Surrogate-model predictions

When P4/nmm InBi(001) on P4/mbm Hf3Si2(110) is calculated with ML-predicted r2SCAN+rVV10, the work of separation is 2.3 J/m².
We ran ML-predicted r2SCAN+rVV10 on a V3S(101) [I-42m]/Bi(01-15) [R-3m] junction and found that its work of separation is 1.8 J/m².
We ran ML-predicted r2SCAN+rVV10 on a MnPt(001) [P4/mmm]/FeB(210) [Pnma] junction and found that its work of separation is 4 J/m².
When a Fe4N(100) [Pm-3m]/YGa2(0001) [P6/mmm] junction is calculated with ML-predicted r2SCAN+rVV10, the work of separation is 3.4 J/m².
We ran ML-predicted r2SCAN+rVV10 on I4/mmm MoSi2(110) on P63/mmc TlInS2(0001) (remark: this method failed a lab check: work of separation) and found that its work of separation is 0.9 J/m².
We ran ML-predicted r2SCAN+rVV10 on a CoSi(100) [P213]/NiSi(001) [Pnma] junction and found that its work of separation is 3.1 J/m².
When a Cu(111) [Fm-3m]/SrCuAs(11-20) [P63/mmc] junction is calculated with ML-predicted r2SCAN+rVV10 (remark: this method failed a lab check: work of separation), the work of separation is 1.9 J/m².
We ran ML-predicted r2SCAN+rVV10 on a TbMg(100) [Pm-3m]/CaI2(0001) [P-3m1] junction (remark: this method failed a lab check: work of separation) and found that its work of separation is 0.6 J/m².
When a Ti2N(110) [P42/mnm]/MgF2(100) [P42/mnm] junction is calculated with ML-predicted r2SCAN+rVV10 (remark: this method failed a lab check: work of separation), the work of separation is 1.1 J/m².
When a CaMg2Sb2(0001) [P-3m1]/BaCu2S2(001) [Pnma] junction is calculated with ML-predicted r2SCAN+rVV10, the work of separation is 1.3 J/m².
We ran ML-predicted r2SCAN+rVV10 on I4/mcm W2B(101) on Pnma Co2Si(101) and found that its work of separation is 5.7 J/m².
When Ir(001) on Si2N2O(110) (sinoite structure) is calculated with ML-predicted r2SCAN+rVV10 (remark: this method failed its lab check), the work of separation is 2.3 J/m².
When Sc(0001) on Al2SiO5(001) (andalusite structure) is calculated with ML-predicted r2SCAN+rVV10 (remark: this method failed a lab check: a work of adhesion's change between two substrates), the work of separation is 2.3 J/m².
When I4/m Ti5Te4(100) on Pm-3m NdZn(110) is calculated with ML-predicted r2SCAN+rVV10, the work of separation is 1.2 J/m².
We ran ML-predicted r2SCAN+rVV10 on a Pt(001)/OsO2(110) stack (remark: this method has passed no lab check, and failed one on pairs that react) and found that its work of separation is 2.1 J/m².
When a Sr3BiN(110) [Pm-3m]/HfZrO4(001) [P-1] [baddeleyite (001)] junction is calculated with ML-predicted r2SCAN+rVV10, the work of separation is 0.9 J/m².
We ran ML-predicted r2SCAN+rVV10 on a HgIn(11-20) [R-3m]/ZrCoBi(100) [F-43m] junction (remark: this method failed a lab check: work of separation) and found that its work of separation is 1.7 J/m².
We ran ML-predicted r2SCAN+rVV10 on a LaCd(100) [Pm-3m]/LaH2(110) [Fm-3m] junction and found that its work of separation is 1.4 J/m².
We ran ML-predicted r2SCAN+rVV10 on a BaCu2S2(001) [Pnma]/SnSe(100) [Pnma] junction and found that its work of separation is 0.7 J/m².
When a PdF4(110) [Fdd2]/Co3O4(111) [Fd-3m] junction is calculated with ML-predicted r2SCAN+rVV10, the work of separation is 1.9 J/m².
When a MnPt(001) [P4/mmm]/Gd3BiO3(100) [C2/m] junction is calculated with ML-predicted r2SCAN+rVV10 (remark: this method failed a lab check: work of separation), the work of separation is 2.3 J/m².
We ran ML-predicted r2SCAN+rVV10 on an Ar(100) [Fm-3m]/GeSe(001) [Pnma] junction and found that its work of separation is 0.1 J/m².
When a ScAl3(111) [Pm-3m]/AcOCl(001) [P4/nmm] junction is calculated with ML-predicted r2SCAN+rVV10 (remark: this method failed a lab check: work of separation), the work of separation is 0.3 J/m².
We ran ML-predicted r2SCAN+rVV10 on a ZrTe5(010) [Cmcm]/Pt2Si(101) [I4/mmm] junction and found that its work of separation is 0.9 J/m².